Estimated by a model fitted to DFT

ML-r2SCAN+rVV10 gives Ba<sub>2</sub>Nb<sub>5</sub>O<sub>9</sub>(001) (P4/mmm) deposited on YAg(100) (Pm-3m) an interfacial work of separation of 2.24 J/m2.

ML-r2SCAN+rVV10 predicts that P63/mmc Tl(10-10) on Pnma PdGe(011) has an interfacial work of separation of 1.44 J/m2.

ML-r2SCAN+rVV10 predicts that Ce(001) on Ga-ended Ti2GaC(0001) (211 MAX structure) (remark: this method has passed no lab check, and failed one on pairs that react) has an interfacial work of separation of 2.85 J/m2.

ML-r2SCAN+rVV10 predicts that P42/mnm RuO2(101) on Pm-3m CuAu3(100) has an interfacial work of separation of 1.66 J/m2.

ML-r2SCAN+rVV10 predicts that Pt<sub>2</sub>Si(101) (I4/mmm) deposited on Nb<sub>2</sub>Se(001) (C2/m) has an interfacial work of separation of 1.67 J/m2.

ML-r2SCAN+rVV10 gives P6/mmm MgB2(10-10) on Pm-3m HfRu(110) an interfacial work of separation of 4.51 J/m2.

ML-r2SCAN+rVV10 gives CoAl(100) (Pm-3m) deposited on HoHg(110) (Pm-3m) an interfacial work of separation of 3.63 J/m2.

ML-r2SCAN+rVV10 predicts that CeO<sub>2</sub>(111) (Fm-3m) deposited on K<sub>2</sub>Te(111) (Fm-3m) has an interfacial work of separation of 0.28 J/m2.